Output of a DFT surrogate for possibly hypothetical materials.

GaTlCs₆Sb₄ in P4̄, no. 81 by ML-r²SCAN+rVV10 -> electron effective mass 1.06 m_0
ZrZnO₃ in R3̄c, no. 167, F replacing O by ML-HSE (remark: further charges may be stable) -> charge-state transition level (+/0) referenced to the VBM 5.05 eV
Fe₃Cr₈VZr₄N₁₆ in R3̄m, no. 166 by ML-r²SCAN -> E_f -1.01 eV/atom
Mg₂Ni₆Y₃ in Im3̄m, no. 229, neutral Ni vacancy defect, Ni-rich limit by ML-r²SCAN -> defect formation enthalpy ΔHf 1.35 eV
ordered BaCd₂Sb₁.₅As₀.₅ in P4̄m2, no. 115 by ML-r²SCAN -> K0 44.1 GPa
WGa₃Al₁₁N₁₆ in P4₂/n, no. 86, (100) surface, from the bulk band edges by ML-r²SCAN -> IP 5.55 eV
amorphous (SiO₂)₀.₅(Nb₂O₅)₀.₁₄₄(ZrO₂)₀.₂₅(Bi₂O₃)₀.₁₀₆ by ML-r²SCAN+rVV10 (remark: a learned potential made the glass) -> formation energy E_f -2.85 eV/atom
ML α-In₂Se₃ (tetrahedral In down) contacted by NiSi₂(110) by ML-r²SCAN+rVV10 -> unrelaxed work of separation W_sep 0.33 J/m^2